Properties predicted by machine learning for real and hypothetical materials

| Compound | Symmetry | Theory | K/μ |
|---|---|---|---|
| HfIn3Co8Ag16Ge12 | P-4m2 | ML-r2SCAN | 3.06 |
| Mg10Cu3Sb7Se | R3m | ML-r2SCAN | 2.09 |
| RbSmS2 | R-3m | ML-r²SCAN+rVV10 | 1.62 |
| TaIr2Pd | P4/mmm | ML-r2SCAN | 1.92 |